ML estimates for real and hypothetical materials (not calculations)

As4GeLa2Pt3 (#115) | ML-DFT-r2SCAN | absorptive part of the interband relative permittivity at 0.75 eV: 38
In4LaRh2Y (#71) | ML-DFT-r2SCAN | absorptive part of the interband relative permittivity at 0.75 eV: 36